All values below are estimates from a machine-learned model of what the named method would give, not calculations or measurements. Some random noise has been added.

Modelling delafossite-type PdCoO2(01-12) coated with Ag(111), with Mn at a coverage of 0.50 ML at the boundary (remark: this method has passed no lab check, and failed one on pairs that react) with ML-estimated r2SCAN+rVV10, one finds that the interfacial work of separation is about 2.2 J/m².
For reference, the ML-estimated r2SCAN+rVV10 work of separation (relaxed, with the impurity staying on whichever surface gives the lower energy) for Al(111) deposited over Mg at 6.1 atoms per nm² on molybdenum disilicide-type MoSi2(001) (remark: this method has passed no lab check, and failed one on pairs that react) is 1.8 J/m2.
Result for Cd(0001) deposited over 11.4 F atoms per square nanometre on baddeleyite-type HfO2(001) (remark: this method failed a lab check: a work of adhesion's change between two substrates), ML-estimated r2SCAN+rVV10 level, work of separation: 1.88 J/m2.
Within the ML-estimated r2SCAN approximation, the relaxed separation work for Au(111) on rutile-type RuO2(101) with Mg at a coverage of 1/2 ML trapped beneath the film (remark: not checked against measurements) takes the value 1.22 J/m2.
Method: ML-estimated r2SCAN+rVV10; property: work of separation (relaxed, with the impurity staying on whichever surface gives the lower energy); structure: Al(111) on antifluorite-type Li2O(111) with O at 0.44 monolayer coverage trapped beneath the film (remark: this method failed a lab check: a work of adhesion's change between two substrates); value: 0.8 J/m².
Turning to W(110) on rock salt-type TaN(001) with Zr at a dose of 4.2e14 cm^-2 where the two meet (remark: not checked against measurements), the ML-estimated r2SCAN relaxed film-substrate work of separation amounts to 1.9 J/m².
The value we adopt for the ML-estimated r2SCAN work of adhesion (energy per area to part the interface into relaxed surfaces, leaving the impurity where the energy is lower) of a film of CuAu(101) on tugarinovite-type MoO2(-101) with S at 9.2 atoms per nm² at the interface (remark: not checked against measurements) is 0.06 J/m2.
According to ML-estimated r2SCAN, the interfacial work of separation (both surfaces relaxed, impurity retained by the one that binds it more strongly) for the Au(111)/MoC(10-10) (tungsten carbide structure) stack with 0.92 ML of O between the layers (remark: not checked against measurements) equals 0.05 J/m².
ML-estimated r2SCAN puts the relaxed work of separation (cost per unit area of detaching the film, with the impurity on the more favourable face) for Ag(001) on tetragonal zirconia-type ZrO2(101) with 1.3e15 atoms/cm² of S between them (remark: not checked against measurements) at about 0.2 J/m2.
Using ML-estimated r2SCAN, we find that the relaxed work of separation (cost per unit area of detaching the film, with the impurity on the more favourable face) for the Ta(110)/wurtzite-type AlN(11-20) boundary decorated with 13.1 atoms/nm² of O (remark: not checked against measurements) is 1.6 J/m².
The ML-estimated r2SCAN+rVV10 functional places the relaxed separation energy per unit area for an overlayer of TiAl(101) on Pd-ended delafossite-type PdCoO2(0001) with O at 0.60 monolayer coverage at the buried interface (remark: this method has passed no lab check, and failed one on pairs that react) at 4.06 J/m².
The impurity-modified work of separation for In(101) on CoSi2(110) (fluorite structure) with N at 6.0 atoms per nm² between them (remark: this method has passed no lab check, and failed one on pairs that react), according to ML-estimated r2SCAN+rVV10, is about 1.69 J/m2.
Based on ML-estimated r2SCAN+rVV10, the interfacial work of separation for an overlayer of Cr(110) on tetragonal zirconia-type HfO2(101) with Mn at 0.39 monolayer coverage at the buried interface (remark: this method failed a lab check: a work of adhesion's change between two substrates) is estimated at 1.4 J/m2.
What does ML-estimated r2SCAN give for the relaxed work of separation of NiAl(110) deposited over H at 9.6 atoms per nm² on FeSi-type CoSi(001) (remark: not checked against measurements)? about 1.42 J/m².
Based on ML-estimated r2SCAN, the relaxed separation energy per unit area for K(110) deposited over O at a dose of 1.1e15 cm^-2 on Si-ended X1 oxyorthosilicate-type La2SiO5(010) (remark: not checked against measurements) is estimated at 0.1 J/m².
Turning to Al(111)/TaB(111) (CrB structure) with a sheet density of 1.2e15 H atoms per cm² between film and substrate (remark: this method has passed no lab check, and failed one on pairs that react), the ML-estimated r2SCAN+rVV10 relaxed work of separation (cost per unit area of detaching the film, with the impurity on the more favourable face) amounts to 1.2 J/m2.
With the ML-estimated r2SCAN functional, the work of separation (relaxed, with the impurity staying on whichever surface gives the lower energy) for Hf(0001) on Hf-ended aluminium diboride-type HfB2(0001) with Si impurities at 6.7e14 cm⁻² where the two meet (remark: not checked against measurements) works out to about 3.9 J/m².
